Surrogate-model predictions

ML-predicted r²SCAN+rVV10 predicts that I4/mmm ZrAl3(001) on P63mc ZnS(10-10) [4H polytype] (remark: this method failed a lab check: work of separation) has a separation work of 1.3 J m-2.
ML-predicted r²SCAN+rVV10 gives I-42d MgSiAs2(101) on P-42m AgIn5Se8(001) a separation work of 0.7 J m-2.